{"formula": "antimony triselenide (Sb2Se3)", "sg": "Pnma", "case": "As atom occupying a Sb lattice site (As_Sb), growth conditions giving the lowest defect formation energy", "xc": "ML-r2SCAN+rVV10 with HSE06 band edges", "remark": "further charges may be stable", "formation energy ΔEf with the Fermi level at the center of the bandgap [eV]": 0.09}